These calculated values have been blurred a little, so none is exact.

This section concerns a Mg–F defect pair (Mg_Si–Fᵢ) in alpha-quartz SiO₂ (P3₂21, No. 154) (remark: Mg_Si–F_i can rearrange into a lower defect; F_i can rearrange into a lower defect), whose complex binding energy (EF = Ev + Eg/2, positive means attraction) in approximate HSE06 hybrid DFT is about -0.4 eV.
The approximate HSE06 hybrid DFT functional places the band offset shift (Ge − Si) for the Ge/Si(110) heterostructure with an interfacial Ge or Si atom replaced by Sn (1.59 x 10^14 cm^-2) at -0.03 eV.
The approximate HSE06 hybrid DFT number for the (+/-) defect level above the top of the valence band of a H–O defect pair (Hᵢ–Oᵢ) in monoclinic Ga₂O₃ is about 2.71 eV.
Evaluating the p-type Schottky barrier for La/In₂AsP(001) (remark: this method failed a lab check: a barrier's change between two contacts on one III–V crystal; this method failed a lab check: a barrier's change between two nitrides or other such compounds on Si or Ge) with approximate r²SCAN with HSE06 band edges gives 1.35 eV.
Method: approximate HSE06 hybrid DFT; property: migration energy (Em) for three-dimensional transport; structure: interstitial Sb diffusion in garnet Y₃Al₅O₁₂ (1- charge state) (remark: In r2SCAN a form with the displaced host atom further from the guest, or the host further rearranged, lies up to 0.4 eV below the lowest compact form; The lowest form's or the saddle's largest moves, in the smaller cell and then in HSE06, add up to over 0.8 Å, so HSE06's value is less sure); value: 0.43 eV.
[approximate r²SCAN+rVV10] The work of separation (WoS) for the Cr(110)/KCl(001) interface (remark: this method failed a lab check: a work of adhesion's change between two substrates) is about 0.2 J/m².
For a SnS₂/BiTeI heterobilayer, we find the approximate r²SCAN+rVV10 with HSE06 band edges conduction band discontinuity ΔEc (positive if higher in SnS₂) to be about 0.09 eV.
